# Estimates from a network trained on simulations for real and hypothetical materials

Pna21 BiInO3(110) on F-43m BeTe(110)
functional: ML-r2SCAN+rVV10 with HSE06 band edges
valence offset (film less substrate): -2.1 eV

P4$_2$/ncm AuI(001)/Cmc2$_1$ Sr$_2$Nb$_2$O$_7$(010) junction
functional: ML-r2SCAN+rVV10 with HSE06 band edges
valence offset (film less substrate): 2.2 eV

I4/mmm Sm$_2$O$_2$Te(101)/Fm$\bar{3}$m CaF$_2$(111) junction
functional: ML-r2SCAN+rVV10 with HSE06 band edges
remark: 4f levels left out
valence offset (film less substrate): 6.2 eV

Pnnm RuSb$_2$(010)/F$\bar{4}$3m AlSb(110) junction
functional: ML-r2SCAN+rVV10 with HSE06 band edges
valence offset (film less substrate): -0.1 eV